ML-DD-r2SCANH with spin-orbit coupling gives AlGeSe3 (space group P-31m, #162) a predicted band gap of 2.40 eV.
ML-hybrid DFT (HSE06) predicts that Mg5O8Y2 (space group I4/mmm, #139) has a predicted band gap of 4.77 eV.
ML-hybrid DFT (HSE06) predicts that K3ScF6 (space group Fm-3m) has a predicted band gap of 8.77 eV.
ML-hybrid DFT (HSE06) predicts that Ag5BaLu3P6S20 (space group P1, #1) has a predicted band gap of 3.22 eV.
ML-hybrid DFT (HSE06) predicts that Ag2CeSc2S6 (space group R3) has a predicted band gap of 1.66 eV.
ML-hybrid DFT (HSE06) predicts that F6GeIr (space group P1, #1) has a predicted band gap of 2.76 eV.
ML-hybrid DFT (HSE06) gives CaSn4Te5 (space group Cmmm) a predicted band gap of 0.40 eV.
ML-hybrid DFT (HSE06) predicts that GaNaTe2 (space group R-3m, #166) has a predicted band gap of 0.00 eV.
ML-hybrid DFT (HSE06) predicts that O4ScTa (space group P2/c, #13) has a predicted band gap of 5.89 eV.
ML-hybrid DFT (HSE06) predicts that CF2O3Sr2 (space group Pbcn, #60) has a predicted band gap of 7.20 eV.
ML-hybrid DFT (HSE06) predicts that CeTe3 (space group Cmcm, #63) has a predicted band gap of 0.00 eV.
ML-hybrid DFT (HSE06) predicts that NaH2F3 (space group Pnma) has a predicted band gap of 9.96 eV.